Machine-learning estimates, not calculations

According to ML-estimated r2SCAN+rVV10, RbHoSe2(10-14) (R-3m) with a sodium selenide (111) (Fm-3m) overlayer has a work of separation of 0.42 J/m².

According to ML-estimated r2SCAN+rVV10, the Mo-terminated molybdenum diboride (0001) (rhombohedral molybdenum diboride type)–lanthanum(001) interface (remark: this method has passed no lab check, and failed one on pairs that react) has a work of separation of 2.76 J/m².

According to ML-estimated r2SCAN+rVV10, Fd-3m YRh2(110) on P-6m2 TaN(11-20) has a work of separation of 3.81 J/m².

According to ML-estimated r2SCAN+rVV10, the tin dioxide (101) (rutile type)–cerium(001) interface (remark: this method failed a lab check: a work of adhesion's change between two substrates) has a work of separation of 6.24 J/m².

At the ML-estimated r2SCAN+rVV10 level, MgAl2C2(10-11) (P-3m1) with a LaCd(100) (Pm-3m) overlayer (remark: this method failed a lab check: work of separation) shows a work of separation of 1.66 J/m².

According to ML-estimated r2SCAN+rVV10, lithium peroxide (10-12) (P63/mmc) with a gallium(001) (Cmce) overlayer (remark: this method failed a lab check: work of separation) has a work of separation of 1.18 J/m².

At the ML-estimated r2SCAN+rVV10 level, praseodymium oxyselenide (0001) (P-3m1) with an YGa2(11-20) (P6/mmm) overlayer (remark: this method failed a lab check: work of separation) shows a work of separation of 1.55 J/m².

At the ML-estimated r2SCAN+rVV10 level, Pm-3m LaPb3(110) on P41212 SiO2(100) (remark: this method failed a lab check: work of separation) shows a work of separation of 2.46 J/m².

At the ML-estimated r2SCAN+rVV10 level, Fm-3m LaH2(111) on P63/mmc Re(0001) shows a work of separation of 2.72 J/m².

At the ML-estimated r2SCAN+rVV10 level, germanium selenide (100) (Pnma) with a lead telluride (100) (Fm-3m) overlayer shows a work of separation of 0.4 J/m².

At the ML-estimated r2SCAN+rVV10 level, aluminum(111) (Fm-3m) with a LiTl(100) (Pm-3m) overlayer shows a work of separation of 1.27 J/m².

According to ML-estimated r2SCAN+rVV10, Ni(111) on W2C(111) (ζ-Fe2N structure) (remark: this method has passed no lab check, and failed one on pairs that react) has a work of separation of 3.82 J/m².

According to ML-estimated r2SCAN+rVV10, aluminum phosphide (111)A (F-43m) with a sodium oxide (111) (Fm-3m) overlayer has a work of separation of 1.77 J/m².

According to ML-estimated r2SCAN+rVV10, hafnium oxide (10-1) (P21/c) with a SrMg(100) (Pm-3m) overlayer (remark: this method failed a lab check: work of separation) has a work of separation of 1.28 J/m².

At the ML-estimated r2SCAN+rVV10 level, P63/mmc V2AlC(0001) on P63mc ZnS(0001)A (remark: this method failed a lab check: work of separation) shows a work of separation of 2.09 J/m².

At the ML-estimated r2SCAN+rVV10 level, the carbon(001) (diamond structure)–tungsten(110) interface (remark: this method failed its lab check) shows a work of separation of 4.12 J/m².